Output of a DFT surrogate for known or invented materials

ML-r²SCAN run on LaRh4Ge3 in P4/mmm, #123 finished: elastic constant (C11) = 241 GPa
ML-r²SCAN run on ScYGa4 in Immm finished: elastic constant (C11) = 177 GPa
ML-r2SCAN+U run on BaMg3(CO3)4 in R32 finished: elastic constant (C11) = 205 GPa
ML-r2SCAN+rVV10 run on K2InGaS2Se2 in C2, #5 finished: elastic constant (C11) = 46 GPa
ML-r²SCAN run on VBe2C2 in P-3m1, #164 finished: elastic constant (C11) = 541 GPa
ML-r²SCAN run on AgCu2TaS4 in I-42d, #122 finished: elastic constant (C11) = 84 GPa
ML-r²SCAN run on MgZn2 in C2/c, #15 finished: elastic constant (C11) = 118 GPa
ML-r2SCAN+U run on CaMgCo2F8 in Pbca, #61 finished: elastic constant (C11) = 134 GPa
ML-r²SCAN run on Mg2GaF8 in C2/m, #12 finished: elastic constant (C11) = 151 GPa
ML-r²SCAN run on Hf6Nb6AlFe3F in Pmm2 finished: elastic constant (C11) = 235 GPa
ML-r²SCAN run on Th2RuC2 in Pnma, #62 finished: elastic constant (C11) = 215 GPa
ML-r²SCAN run on LuTa2Al8V2 in I4/mmm, #139 finished: elastic constant (C11) = 233 GPa
ML-r²SCAN run on TiBaMoPd in F-43m finished: elastic constant (C11) = 129 GPa
ML-r2SCAN+rVV10 run on Gd3Sb2Te in P6_3/mmc, #194 finished: elastic constant (C11) = 110 GPa
ML-r2SCAN+rVV10 run on TaVSbTe6 in P-3 finished: elastic constant (C11) = 73 GPa
ML-r²SCAN run on Cs2ScTlCdF8 in R3c, #161 finished: elastic constant (C11) = 67 GPa